Calculated results with some random noise added

4H-SiC (space group P63mc), As on Si's site next to Si on C's site by approximate HSE (remark: As_Si–Si_C(+1) can rearrange into a lower defect; As_Si–Si_C can rearrange into a lower defect) -> binding energy (positive if they attract) (As_Si(+1) + Si_C(0) → As_Si–Si_C(+1)) 0.8 eV
monoclinic hafnium(IV) oxide, Si_Hf-H_i pair by approximate HSE -> binding energy (positive if they attract) (Fermi level at the host's own trapped hole's level) 0 eV
alpha-quartz silicon(IV) oxide, Ga_Si-Cu_i pair by approximate HSE -> transition level below conduction band (+1/0) 5.22 eV
GaAs (space group F-43m), N migration by the vacancy mechanism, zinc-blende, on As's site, paired with a vacancy of As, charge -1 by approximate HSE (remark: The lowest form's or the saddle's largest moves, in the smaller cell and then in HSE06, add up to over 0.8 Å, so HSE06's value is less sure) -> migration barrier (in all three dimensions) 2.35 eV
B4 zinc monoxide, H_i-H_i pair by approximate HSE -> transition level above valence band (+2/0) 2.75 eV
β-gallium sesquioxide, Zn_Ga-Zn_Ga pair by approximate HSE -> binding energy (positive if they attract) (Zn_Ga(-1) + Zn_Ga(-1) → Zn_Ga–Zn_Ga(-2)) -0.3 eV
HfZrO4 (space group Pc), Al on Hf's site next to a vacancy of O, an ordered alloy by approximate HSE -> transition level below conduction band (+1/0) 1.95 eV
α-aluminum(III) oxide (space group R-3c), C_O-Y_Al pair by approximate HSE (remark: C_O–Y_Al(+4) may not be converged; the host may rearrange around C_O–Y_Al(+4)) -> transition level above valence band (+4/+3) 1.63 eV
beta-trisilicon tetranitride (space group P63/m), Hf_Si-Hf_Si pair by approximate HSE -> binding energy (positive if they attract) (Hf_Si(0) + Hf_Si(0) → Hf_Si–Hf_Si(0)) -0.36 eV
bixbyite diindium trioxide, diffusion of the Ca_In-v_In complex, 4- charge state by approximate r²SCAN (remark: The guest and the vacancy have formal charges of one sign, so they may repel, and be kept together only by the definition) -> migration barrier (in all three dimensions) 2.23 eV
diamond-cubic Ge (space group Fd-3m), C on Ge's site next to C on Ge's site by approximate HSE -> binding energy (positive if they attract) (C_Ge(0) + C_Ge(0) + 2 e⁻ → C_Ge–C_Ge(-2)) -0.35 eV
diamond cubic Si (space group Fd-3m), P on Si's site next to Sb on Si's site by approximate HSE -> binding energy (positive if they attract) (P_Si(+1) + Sb_Si(+1) + e⁻ → P_Si–Sb_Si(+1)) -0.38 eV
cubic yttrium sesquioxide (space group Ia-3), Zr_Y-v_O pair by approximate HSE -> binding energy (positive if they attract) (Zr_Y(0) + v_O(0) → Zr_Y–v_O(0)) 0.78 eV
carbon (C) (space group Fd-3m), O_C-Sn_C pair by approximate HSE -> transition level above valence band (+1/0) 1.65 eV
hafnon (hafnium(IV) silicate), N_O-P_Si pair by approximate HSE -> binding energy (positive if they attract) (N_O(+1) + P_Si(+1) → N_O–P_Si(+2)) -0.19 eV
ZrSiO4 (space group I41/amd), Mg migration by the interstitial mechanism, zircon-type, charge +2 by approximate HSE -> migration barrier (along [0 0 1]) 0.23 eV